According to ML-r²SCAN, LaSi/In2AsP(001) has an interfacial energy per unit area (γ_int) of -0.86 J/m².
According to ML-r2SCAN+rVV10, the (331) surface of BeO (F-43m) has an IP of 7.35 eV.